Surrogate-model predictions

{"compound": "LaLuO3 (100)/RbErO2 (0001) interface", "method": "ML-predicted r2SCAN+rVV10", "work per unit area to separate the interface into two free surfaces [J/m^2]": 0.3}
{"compound": "Ga (010) on a Ti-terminated Ti3SiC2 (0001) substrate", "method": "ML-predicted r2SCAN+rVV10", "remark": "this method has passed no lab check, and failed one on pairs that react", "reversible work per unit area to separate the interface into two free surfaces [J/m^2]": 3.68}
{"compound": "PtSn2 (111)/hexagonal CdS (10-10) interface", "method": "ML-predicted r2SCAN+rVV10", "remark": "this method failed a lab check: work of separation", "work per unit area to separate the interface into two free surfaces [J/m^2]": 0.64}
{"compound": "Imm2 Cu2SnTe3(010) on P-4m2 AlInAs2(112) [zincblende (110)]", "method": "ML-predicted r2SCAN+rVV10", "remark": "this method failed a lab check: work of separation", "work per unit area to separate the interface into two free surfaces [J/m^2]": 1.11}
{"compound": "Fd-3m MgCu2(110) on C2/c Cu6Sn5(100)", "method": "ML-predicted r2SCAN+rVV10", "work per unit area to separate the interface into two free surfaces [J/m^2]": 2.47}
{"compound": "Te (10-10)/Ba3V2O8 (01-15) interface", "method": "ML-predicted r2SCAN+rVV10", "work per unit area to separate the interface into two free surfaces [J/m^2]": 0.32}
{"compound": "TiB2 (10-11)/K (110) interface", "method": "ML-predicted r2SCAN+rVV10", "work per unit area to separate the interface into two free surfaces [J/m^2]": 1.07}
{"compound": "Ir4Si5 (001)/TaNi3 (010) interface", "method": "ML-predicted r2SCAN+rVV10", "work per unit area to separate the interface into two free surfaces [J/m^2]": 4.92}